Estimated by a model fitted to DFT

{"formula": "4H-SiC", "sg": "P63mc, #186", "case": "nickel interstitial paired with magnesium replacing silicon", "xc": "surrogate HSE06", "remark": "shallow levels aren't counted", "acceptor ionization energy (0/-) [eV]": 1.44}
{"formula": "alpha-Al2O3", "case": "phosphorus replacing aluminum paired with sodium replacing aluminum", "xc": "estimated HSE06", "remark": "shallow levels aren't counted", "trap level Et − Ev (2+/+) [eV]": 0.6}
{"formula": "monoclinic ZnGaInO4", "sg": "P2/m, #10", "case": "hydrogen interstitial paired with titanium replacing zinc, an ordered alloy", "xc": "ML-predicted HSE06", "remark": "shallow levels aren't counted", "trap level Et − Ev (3+/+) [eV]": 2.96}
{"formula": "CuAu-type In0.5Ga0.5As", "case": "niobium replacing gallium paired with lanthanum replacing gallium, an ordered alloy", "xc": "ML-predicted HSE06", "remark": "shallow levels aren't counted", "trap level Et − Ev (2+/0) [eV]": 0.36}
{"formula": "2H-MoS2", "sg": "P63/mmc", "case": "interstitial Cu next to interstitial Li", "xc": "ML-predicted HSE06", "remark": "shallow levels aren't counted", "trap level Et − Ev (+/0) [eV]": 0.83}
{"formula": "polar orthorhombic HfO2", "sg": "Pca21, #29", "case": "nitrogen interstitial paired with tin replacing hafnium", "xc": "estimated HSE06", "remark": "shallow levels aren't counted", "trap level Et − Ev (-/3-) [eV]": 4.72}
{"formula": "GaN", "case": "gallium self-interstitial paired with zirconium replacing gallium", "xc": "ML-HSE06", "remark": "shallow levels aren't counted", "trap level Et − Ev (2+/+) [eV]": 2.79}
{"formula": "rutile (TiO2)", "case": "phosphorus replacing oxygen paired with niobium replacing titanium", "xc": "ML-HSE06", "remark": "shallow levels aren't counted", "trap level Et − Ev (8+/6+) [eV]": 1.29}
{"formula": "cubic C", "sg": "Fd-3m, #227", "case": "germanium at a substitutional site paired with gold at a substitutional site", "xc": "ML-estimated HSE06", "remark": "shallow levels aren't counted", "acceptor ionization energy (0/-) [eV]": 2.03}
{"formula": "HfZrO4", "sg": "Pc", "case": "Ta on Zr's site next to interstitial Be, an ordered alloy", "xc": "surrogate HSE06", "remark": "shallow levels aren't counted", "acceptor ionization energy (0/-) [eV]": 4.87}
{"formula": "2H-WS2", "case": "vacant sulfur site paired with calcium replacing tungsten", "xc": "ML-estimated HSE06", "remark": "shallow levels aren't counted", "acceptor ionization energy (0/-) [eV]": 0.61}
{"formula": "rhombohedral perovskite AlLaO3", "case": "vacant oxygen site paired with phosphorus replacing aluminum", "xc": "estimated HSE06", "remark": "shallow levels aren't counted", "trap level Et − Ev (2+/0) [eV]": 4.46}